Estimates, from a fitted model

# ML-estimated incompressibility [gigapascals]; ML-estimated Debye temperature Θ_D [K]
ReSrH9 [P63/mmc]: 26.4 320
PF3 [Pnma]: 5.4 170
La2Na4Se2O11: 72 390
CoMg2H6: 71 680
Tb0.68Y0.32H3: 80 450
Ta0.2Nb0.8C0.98 [Fm-3m]: 307 730
Ag0.8Rh0.2: 124 240
Ta3La3Sr6Si2O22: 116 410
PbH2O2: 21.1 190
Zn0.9Co0.1Se: 62 270
AlPrC [I41md]: 105 450
Ni23Zr6: 183 380
BeGa2Se4: 54 290
GdCo1.75Ni0.25BiO6: 143 380
Zr0.14Hf0.86C0.87: 232 550
Zn3FeN: 128 380
Te2.76C0.24Pt2: 64 190
Tl2Pr: 52 160
Os3Sb: 258 280
YV0.8P0.2O4 [I41/amd]: 135 480
Ag8K3S6: 38.7 190
SnH2C3Se [P-1]: 12.8 180
GdNd4O8: 135 370
BiH2: 17.5 150